Surrogate-model predictions

Task: estimate the surrogate r²SCAN+rVV10 result for Al (111) on top of Ti₅Si₃ (10−10) (remark: this method has passed no lab check, and failed one on pairs that react).
Answer: W_sep 2.81 J/m^2

Task: estimate the surrogate r²SCAN+rVV10 result for WC (10-10) grown on SrF₂ (110) (remark: this method failed a lab check: work of separation).
Answer: W_sep 0.5 J/m^2

Task: estimate the surrogate r²SCAN+rVV10 result for ThNiSn (100) grown on Bi₂OS₂ (001).
Answer: W_sep 1.66 J/m^2

Q: What does surrogate r²SCAN+rVV10 give for Fm-3m Th(111) on P63/mmc Ti3Al(10-10)?
A: The W_sep is 2.84 J/m^2.

Task: estimate the surrogate r²SCAN+rVV10 result for Zr₅Al₃C (10-11) grown on Sc₅Ge₃ (10-11).
Answer: W_sep 3.23 J/m^2

Q: What does surrogate r²SCAN+rVV10 give for IrGe₄ (0001) grown on Pd₂Si (0001)?
A: The W_sep is 3.01 J/m^2.

Q: What does surrogate r²SCAN+rVV10 give for Pm-3m LaPd3(110) on P6/mmm SrPd5(10-10)?
A: The W_sep is 3.2 J/m^2.

Q: What does surrogate r²SCAN+rVV10 give for ZrB₂ (0001) grown on TiSi₂ (001) [Fddd]?
A: The W_sep is 4.29 J/m^2.